crystal, method, remark, electron barrier [eV]
amorphous In0.8Zn0.2O1.4 on Si, ML-r²SCAN with hybrid band edges, a learned potential made the glass; this method failed a lab check, -1.53
amorphous Si0.1Hf0.9O2/GaP stack, ML-r²SCAN with hybrid band edges, a learned potential made the glass; this method failed a lab check, 1.68
amorphous B0.9Si0.1O1.13N0.28 on GaN, ML-r²SCAN with hybrid band edges, a learned potential made the glass; this method failed a lab check, 4.37
amorphous Ti0.8Hf0.2O1.71N0.19/4H-SiC stack, ML-r²SCAN with hybrid band edges, a learned potential made the glass; this method failed a lab check, -0.51
amorphous Ca0.9Ti0.1O1.1/GaN stack, ML-r²SCAN with hybrid band edges, a learned potential made the glass; this method failed a lab check, 1.29
amorphous Hf0.6Al0.4O1.8/monolayer MoTe2 stack, ML-r²SCAN with hybrid band edges, a learned potential made the glass; this method failed a lab check, 1.79
amorphous Y0.8Sr0.2O1.2N0.13/GaN stack, ML-r²SCAN with hybrid band edges, a learned potential made the glass; this method failed a lab check, 1.23
amorphous Ta0.9Sr0.1O2.35/4H-SiC stack, ML-r²SCAN with hybrid band edges, a learned potential made the glass; this method failed a lab check, 0.34
amorphous Sc0.9Er0.1O1.5/GaN stack, ML-r²SCAN with hybrid band edges, a learned potential made the glass; this method failed a lab check; 4f levels left out, 1.66
amorphous Si0.6Er0.4O1.8/4H-SiC stack, ML-r²SCAN with hybrid band edges, a learned potential made the glass; this method failed a lab check; 4f levels left out, 1.83
amorphous Ta0.7Mg0.3O2.05/InP stack, ML-r²SCAN with hybrid band edges, a learned potential made the glass; this method failed a lab check, 2.20
amorphous Hf0.9Mn0.1O1.9 on InSb, ML-r²SCAN with hybrid band edges, a learned potential made the glass; this method failed a lab check, 2.92